Surrogate-model predictions

[estimated HSE06] bixbyite scandium oxide, Mn incorporated on the Sc sublattice next to Ge incorporated on the Sc sublattice (remark: shallow levels aren't counted): (0/2-) CTL above the VBM = 4.2 eV